Approximate values from a learned model for materials that may not exist (not simulated directly).

[ML-r²SCAN] BaCa2B2 (P6/mmm): interband contribution to ε_2 at 3 eV = 3.61